Estimates for ideal, clean interfaces

We ran ML-estimated r²SCAN+rVV10 on a tetragonal V8N(110)/fcc Pd(100) stack and found that its work of separation is 5.49 J/m².